ML-r²SCAN gives Y2Zn5Co5Pd3Pt5 (R3) a plasma frequency of 3.00 eV.

ML-r²SCAN gives Al2Ni2Ga (P-6m2) a plasma frequency of 5.71 eV.

ML-r²SCAN gives CrCo2Ir (Amm2) a plasma frequency of 3.73 eV.

ML-r²SCAN predicts that Mg9AlGa2Ag3 (Pmmm) has a plasma frequency of 5.58 eV.

ML-r²SCAN gives TiPt3Al2 (P-3m1) a plasma frequency of 3.80 eV.

ML-r²SCAN gives Ti3MoN4 (Fmm2) a ħω_p (r²SCAN) of 3.62 eV.

ML-r²SCAN gives CoTaCa2 (P4/mmm) a plasma frequency of 2.86 eV.

ML-r²SCAN predicts that SrAu4Ga2Al (R-3m) has a plasma frequency of 5.71 eV.

ML-r²SCAN predicts that Ta2Co3IrGa2 (C2) has a plasma frequency of 1.34 eV.

ML-r²SCAN predicts that WGa (P4/nmm) has a plasma frequency of 4.73 eV.

ML-r²SCAN gives YAu4GaAl2 (R-3m) a plasma frequency of 5.69 eV.

ML-r²SCAN predicts that La3Mg5GaAg9Rh12 (F-43m) has a plasma frequency of 2.86 eV.

ML-r²SCAN gives Hf3Al6Cu2Pt (C2) a plasma frequency of 3.02 eV.

ML-r²SCAN+rVV10 predicts that Nb2PdSe4S2 (C2/m) has a plasma frequency of 2.06 eV.

ML-r²SCAN predicts that Y5B3Ru5Pt10C2 (P4mm) has a plasma frequency of 3.28 eV.

ML-r²SCAN gives LaHf4In6 (P-6m2) a plasma frequency of 2.56 eV.

ML-r²SCAN gives Bi3Si4 (R-3m) a plasma frequency of 5.63 eV.

ML-r²SCAN, from the Fermi surface predicts that In3TiO6 (P4mm) has a mean plasma energy ħω_p of 1.99 eV.

ML-r²SCAN predicts that YRhZn2Si (I4mm) has a plasma frequency of 5.20 eV.

ML-r²SCAN predicts that CaAu6In2 (C2/m) has a plasma frequency of 5.73 eV.

ML-r²SCAN predicts that ScAl8 (I4/mmm) has a plasma frequency of 6.52 eV.

ML-r²SCAN gives MnCo2In4 (P4/mmm) a plasma frequency of 3.04 eV.

ML-r²SCAN predicts that LaRu2IrB2 (Cmmm) has a plasma frequency of 4.34 eV.

ML-r²SCAN gives Ti8TaNb6 (R-3) a plasma frequency of 3.01 eV.

ML-r²SCAN predicts that Pd15AgSn4 (P4/mmm) has a plasma frequency of 2.96 eV.

ML-r²SCAN gives SrAg6Si2 (P4/mmm) a plasma frequency of 5.31 eV.

ML-r²SCAN predicts that Sc3ZnO (Cmcm) has a plasma frequency of 2.66 eV.

ML-r²SCAN gives Ca3Zn2Ga2 (Pbcm) a plasma frequency of 2.23 eV.

ML-r²SCAN+rVV10 gives SnSiTe3 (P-31m) a plasma frequency of 2.49 eV.

ML-r²SCAN predicts that Cr2Mo2PtRhC2 (P4mm) has a plasma frequency of 3.32 eV.

ML-r²SCAN gives CaIrSi (P213) a ħω_p (r²SCAN) of 3.49 eV.

ML-r²SCAN gives Sc3Sb2 (Pnma) a plasma frequency of 1.61 eV.